# Values estimated by a neural network for real and hypothetical materials

ML-DFT-r2SCAN run on Sr2TlTeO6 in P21/c finished: enthalpy of formation = -1.96 eV atom⁻¹
ML-DFT-r2SCAN run on tetragonal Co2Fe2GaZn2Ti3 in I-4m2, #119 finished: enthalpy of formation = -0.24 eV atom⁻¹
ML-DFT-r2SCAN run on tetragonal intermetallic La4ScPd15 in P4/mmm, #123 finished: enthalpy of formation = -0.81 eV atom⁻¹
ML-DFT-r2SCAN run on hexagonal zirconium tungsten nitride Zr6WN8 in P6/mmm, #191 finished: enthalpy of formation = -1.58 eV atom⁻¹